Estimates, from a fitted model

For each compound: ML-estimated Debye temperature θ_D [K]; ML-estimated volume per atom [Å³ per atom]
NbNi2Si 297 12.65
AgGe 234 18.53
Ce3Mo7 230 19.76
TlNi2O2 225 14.01
Pt0.8556Pd0.0744Sn2 203 21.9
TiPRh 493 13.66
Sr2YPt0.06Ir0.94O6 415 13.64
Fe20.4Ru5.4Ni0.3Si3.9 417 12.16